Machine-learning estimates, not calculations

{"formula": "wurtzite BeO", "case": "single Li atom replacing Be directly beside one N atom in place of a host O atom", "xc": "ML-predicted HSE06", "remark": "shallow levels aren't counted", "transition level above valence band (-1/-2) [eV]": 4.24}
{"formula": "polar orthorhombic HfO2", "case": "Al_Hf-Li_i complex", "xc": "estimated HSE06", "remark": "shallow levels aren't counted", "transition level above valence band (0/-1) [eV]": 5.82}
{"formula": "InGaZnO4", "sg": "P2/m", "case": "substitutional tungsten on the zinc sublattice beside a tungsten atom occupying an indium site, an ordered alloy", "xc": "surrogate HSE06", "remark": "shallow levels aren't counted", "ε(+6/+5) referenced to the valence band edge [eV]": 1.39}
{"formula": "zinc-blende ZnS", "case": "W in place of one Zn atom beside a Na_Zn substitution", "xc": "ML-HSE06", "remark": "shallow levels aren't counted", "E(0/-1) − E_VBM [eV]": 2.48}
{"formula": "silicon", "case": "first-neighbour pair formed by interstitial Co and one Te atom in place of a host Si atom", "xc": "ML-predicted HSE06", "remark": "shallow levels aren't counted", "ε(+3/+2) − E_V [eV]": 0.13}
{"formula": "HfZrO4", "sg": "Pc", "case": "Ca occupying one Zr site and the La-on-Hf substitution side by side, an ordered alloy", "xc": "estimated HSE06", "remark": "shallow levels aren't counted", "location of ε(+2/+1) above the valence band edge [eV]": 0.34}
{"formula": "β-Ga2O3", "case": "W_Ga-Zn_Ga complex", "xc": "ML-estimated HSE06", "remark": "shallow levels aren't counted", "transition level for +1/0 relative to the VBM [eV]": 2.84}
{"formula": "Si2N2O", "sg": "Cmc21", "case": "potassium replacing a silicon atom paired with a zirconium atom occupying a silicon site", "xc": "ML-estimated HSE06", "remark": "shallow levels aren't counted", "thermodynamic -1/-2 level above the valence band [eV]": 2.98}
{"formula": "bulk 2H-WS2", "case": "Ti_W substitutional defect and the Ta-on-W substitution on neighbouring sites", "xc": "ML-estimated HSE06", "remark": "shallow levels aren't counted", "thermodynamic -1/-2 level above the valence band [eV]": 0.68}
{"formula": "diamond-cubic Ge", "case": "nearest-neighbour pair of the Pd-on-Ge substitution and one P atom in place of a host Ge atom", "xc": "estimated HSE06", "remark": "shallow levels aren't counted", "transition level above valence band (0/-1) [eV]": 0.41}
{"formula": "low quartz (SiO2)", "case": "complex of S substituting for O and Y on the Si sublattice at nearest-neighbour separation", "xc": "ML-HSE06", "remark": "shallow levels aren't counted", "ε(+2/+1) referenced to the valence band edge [eV]": 1.41}
{"formula": "rhombohedral LaAlO3", "sg": "R-3c", "case": "Nb_Al-W_Al pair", "xc": "surrogate HSE06", "remark": "shallow levels aren't counted", "+4/+3 charge-state transition energy above the VBM [eV]": 3.07}